Output of a DFT surrogate (not first-principles results)

Calculations on AuCu on 6H-SiC(0001) with ML-r2SCAN with HSE06 band edges (remark: this method failed a lab check) yield an n-type barrier height of 1.4 eV.
With ML-r2SCAN with HSE06 band edges, we obtain for the interface between Gd₃Si₅ and Ga₂AsP (110) (remark: this method failed a lab check; 4f levels left out) an n-type barrier height of 1.0 eV.
With ML-r2SCAN with HSE06 band edges, we obtain for VCo2Ga on AlSb(001) (remark: this method failed a lab check) an n-type barrier height of 1.0 eV.
Calculations on the interface between TiPt₈ and aluminum phosphide (001) with ML-r2SCAN with HSE06 band edges (remark: this method failed a lab check) yield an n-type barrier height of 0.8 eV.